At the ML-r2SCAN and HSE06 level, AgGeTeO6 in Cc, no. 9 shows a highest thickness-shear piezoelectric coupling K² of 1.0 %.

According to ML-r2SCAN, Pd3Ag3Zn2 in P-62m, no. 189 has a Debye temperature of 272 K.

According to ML-r2SCAN, Cu8Zn3Si in P1, no. 1 has a density ρ of 8.46 g/cm³.

According to ML-r2SCAN, AcLaScN3 in Cc has a vibrational contribution to the free energy at 50 K of 49.9 meV atom⁻¹.

According to ML-r2SCANh, MgBeZn2V2O8 in C222_1, no. 20 has a site magnetic moment (max.) of 0.78 μB.

At the ML-r2SCAN level, HfTi2Cu4Ru6O20 in Immm, no. 71 shows a 650 nm reflectance of 28.4 %.

According to ML-r2SCAN, YAgAs2 in Pnma, no. 62 has an ε2^inter(1.5 eV) of 17.4.

According to ML-r2SCAN+rVV10 shifted to the HSE06 gap, Mn4HTe2Br3 in P2221 has a birefringence at 589 nm of 0.162.

At the ML-r2SCAN+rVV10 level, La2GdS4 in Cmcm, no. 63 shows an ωp,min of 0.89 eV.

According to ML-r2SCAN+rVV10 shifted to the HSE06 gap, C10H12N4O2MoZn in P-1, no. 2 has an optical absorption edge at 10 μm⁻¹ (direct transitions only) of 3.39 eV.

At the ML-HSE06 + spin-orbit coupling level, the In0.1875Al0.75Ga0.0625N–AlxGa1−xN (x = 0.9375) heterointerface, (10−10) orientation, at the in-plane lattice constant of AlN shows a predicted band gap Eg of the first layer of 3.80 eV.

According to ML-r2SCAN+U, PuOs2P2 in I4/mmm, no. 139 has a magnon energy bandwidth of 19.1 meV.

At the ML-r2SCAN+rVV10 level, ZrTe2 (0001) deposited on CuSbS2 (001) shows a shortest film–substrate distance of 3.07 Å.

According to ML-r2SCAN and HSE06, Y12MnGa4Fe3S28 in P63 has a double refraction of 0.028.

At the ML-r2SCAN level, Sr2Bi2O2S3 in C2/m, no. 12 shows a Debye temperature of 242 K.

At the ML-HSE06 + spin-orbit coupling level, the Al0.5625Ga0.4375As0.4375Sb0.5625–MgS1−xTex (x = 0.4375) heterointerface, (001) orientation, at the in-plane lattice constant of InP0.75Sb0.25 shows a predicted band gap Eg of the second layer of 2.83 eV.

According to ML-r2SCAN+U, AlWO4 in Cmmm (at 300 K) has a wave-like tunneling share of κL in percent of 1.7.

At the ML-r2SCAN level, SrAgScSe3 in P21/m shows a band strength A of the most intense IR absorption of 532 km/mol.

At the ML-r2SCAN level, N2In3Fe2 in C2/m shows a visible light transmittance of a 10 nm film of 23.6 %.

According to ML-r2SCAN, NiGa3O3 in P-3m1, no. 164 has a Debye temperature of 473 K.

At the ML-r2SCAN+U level, SbNiO3 in R-3c shows an ε2^inter(1.5 eV) of 1.95.

At the ML-r2SCAN level, GdNiGe3 in Cmmm, no. 65 shows an ωp,min of 2.24 eV.

According to ML-r2SCAN, U7Ir2S2 in Imm2, no. 44 has an ωp,min of 1.03 eV.

At the ML-r2SCAN level, NiCu4 in R-3m, no. 166 shows a ρ0λ along the best axis of 6.9 ×10⁻¹⁶ Ω m².